amorphous Hf82Cr9Ta9 oxide by ML-r2SCAN+rVV10 (remark: a learned potential made the glass) → formation energy per atom (E_form) -3.53 eV per atom
LaCuMg2S4 (Cmcm) by ML-r²SCAN → estimated bandgap 1.40 eV
K2Ni(NO3)4 (Cc), at a temperature of 300 K by ML-r2SCAN+U → κ_lat without phonon-isotope scattering 0.69 W/m-K
TlSiGe2SbO10 (P1), (10-1) face by ML-r²SCAN → E_surf 1.02 J m-2
AlSb (001) with a ScH2 overlayer by ML-r2SCAN with HSE06 band edges (remark: this method failed a lab check) → Schottky barrier to the conduction band 0.74 eV
body-centered cubic niobium, dilute-limit Ge incorporation by ML-r²SCAN → impurity solution energy relative to its pure element -1.02 eV
Yb5Y10Au9 (P1) by ML-r²SCAN → plasma energy ħω_p 1.59 eV
Ta2Ge3H5IrN10 (P-1) by ML-HSE06 → estimated bandgap 2.50 eV